Estimated by a model fitted to DFT

Fm-3m GdSb(100)/P-42$_1$m BaS$_3$(001) junction | estimated r2SCAN+rVV10 (remark: this method failed a lab check: work of separation) | work per unit area to separate the interface into two free surfaces 1.11 J/m²
Cmcm DyCl$_3$(021)/I4$_1$/amd TiO$_2$(101) junction | estimated r2SCAN+rVV10 | work per unit area to separate the interface into two free surfaces 0.49 J/m²
Pnma PdSi(101)/Fm-3m Cu(111) junction | estimated r2SCAN+rVV10 | work per unit area to separate the interface into two free surfaces 2.78 J/m²
P42/mnm IrO2(100) on Pm-3m Cu3Au(100) | estimated r2SCAN+rVV10 | work per unit area to separate the interface into two free surfaces 2.6 J/m²